These calculated values have been blurred a little, so none is exact

silicon, one Pt atom in place of a host Si atom in the first coordination shell of Al substituting for Si / approximate HSE06 / transition level above valence band (0/-1): 0.98 eV
monoclinic HfO2, Ca_Hf-V_O pair / approximate HSE06 (remark: the host may rearrange around Ca_Hf–v_O(+2); a lower state of Ca_Hf–v_O(+2) may be missing) / location of ε(+2/0) above the valence band edge: 0.95 eV
HfZrO4 in Pc, substitutional Si on the Hf sublattice, an ordered alloy / approximate HSE06 / ε(0/-1) above the valence band maximum: 5.21 eV
monoclinic ZrO2, Ti replacing a Zr atom beside N at an O site / approximate HSE06 (remark: N_O–Ti_Zr(+5) may not be converged) / E(+5/+4) − E_VBM: 1.51 eV
4H-silicon carbide in P6₃mc, No. 186, substitutional vanadium impurity at the silicon site neighboring a carbon vacancy defect / approximate HSE06 hybrid DFT / (−/2−) thermodynamic transition level above the valence band edge: 2.29 eV
α-Al2O3 in R-3c, Ga on Al's site next to N on O's site / approximate HSE06 / transition level above valence band (+2/+1): 1.19 eV
α-quartz SiO2, Hf_Si substitutional defect as a nearest neighbour of Hf at a site normally held by Si / approximate HSE06 / E(+1/0) − E_VBM: 0.8 eV
InGaZnO4 in P2/m, Zn at a Ga site paired with an O vacancy, an ordered alloy / approximate HSE06 / position of the +1/-1 level above the VBM: 3.11 eV
wurtzite GaN, C substituting for N with a single Mg atom replacing Ga as its nearest neighbour / approximate HSE06 / +2/-1 thermodynamic level (from VBM): 0.25 eV